Estimates from a network trained on simulations for materials that may not exist:

CaPt2O5 (P-1) by ML-DFT (r2SCAN) => energy of formation -1.30 eV/atom
a-Al0.66B0.29Si0.05Ox by ML-r2SCAN with HSE06's shift (remark: a learned potential made the glass; this method failed a lab check) => estimated Tauc gap 6.26 eV
R-3c Ga2O3(10-11) on P21/c P2S3(010) by ML-r2SCAN+rVV10 with HSE06 band edges => valence offset (film less substrate) -2.37 eV
Sb(0001) on LaAlO3(10−10) (rhombohedral perovskite structure) by ML-r2SCAN+rVV10 (remark: this method failed a lab check) => work of separation 0.34 J/m²